We study PrFe0.4Al0.6O3, whose ML-estimated band gap is 2.55 electron volts.